ML-r2SCAN+rVV10 predicts that Im-3m Mo(110) on I4/mmm Sr4P2O(001) (remark: this method failed a lab check) has an interface separation energy of 1.45 J/m2. ML-r2SCAN+rVV10 predicts that Fm-3m LaSe(100) on C2/m Ga2O3(100) (remark: this method failed a lab check) has an interface separation energy of 0.99 J/m2. ML-r2SCAN+rVV10 predicts that Pm-3m LaPb3(100) on P63/mmc Hf(10-10) (remark: this method failed a lab check) has an interface separation energy of 2.64 J/m2. ML-r2SCAN+rVV10 gives copper aluminum disulfide (101) on a PtCoO₂(011̄2) substrate (remark: this method failed a lab check) an interface separation energy of 1.26 J/m2. ML-r2SCAN+rVV10 predicts that iron borate (101̄1) on an InGaN₂(100) [wurtzite (11-20)] substrate, coincidence cell 2 (remark: this method failed a lab check) has an interface separation energy of 1.25 J/m2. ML-r2SCAN+rVV10 predicts that zinc oxide (101̄0) on a tantalum(110) substrate (remark: this method failed a lab check) has an interface separation energy of 3.07 J/m2. ML-r2SCAN+rVV10 gives nickel monoaluminide (110) on a RbNdS₂(101̄4) substrate (remark: this method failed a lab check) an interface separation energy of 0.81 J/m2. ML-r2SCAN+rVV10 predicts that dimolybdenum nitride (001) on a Ba₃In₂O₆(001) substrate (remark: this method failed a lab check) has an interface separation energy of 1.65 J/m2.